Crystal & Space group & Case & Theory & Remark & Result \\
\hline
orthorhombic YLiSe2 & P212121 & (010) slab, from the bulk band edges & ML-r2SCAN meta-GGA & - & ionization potential (IP) 6.01 eV \\
orthorhombic Sr3PbSe4 & Cmmm & - & ML-r2SCAN+rVV10 & - & effective mass of a hole (m*h) 0.81 m_0 \\
amorphous As71Al29 oxynitride with 27% N & - & - & ML-HSE06 hybrid DFT & a learned potential made the glass & estimated band gap (tail states included) 3.59 eV \\
BiGaO3/Sr0.5Pb0.5Zr0.5Sn0.5O3 on Ba0.5Sr0.5ZrO3(001) & - & - & an ML model of a dielectric-dependent hybrid + SOC & this method failed a lab check & hole barrier from BiGaO3 into Sr0.5Pb0.5Zr0.5Sn0.5O3 0.30 eV \\
hexagonal Ti5HgPd8 & P-6m2 & - & ML-DFT (PBEsol) & - & ρ(300 K) 70 μΩ cm \\
a-B0.8Ge0.13La0.07O1.57 & - & - & ML-r2SCAN with HSE06's shift & a learned potential made the glass; this method failed a lab check & estimated optical band gap (Tauc) 6.46 eV \\
cubic V3GaN & Pm-3m & - & ML-r2SCAN meta-GGA & - & incompressibility 176 GPa \\
interface of SrZrO3 with Y0.5La0.5GaO3 grown on LaInO3(001) & - & - & an ML model of a dielectric-dependent hybrid + SOC & this method failed a lab check & hole barrier from SrZrO3 into La0.5Y0.5GaO3 -0.52 eV \\